Values estimated by a neural network for materials that may not exist (not simulated directly).

We ran ML-r2SCAN+rVV10 on Ru(0001) on Mo-ended Mo3Si(110) (A15 structure) (remark: this method failed a lab check) and found that its interfacial work of separation is 5.08 J/m^2.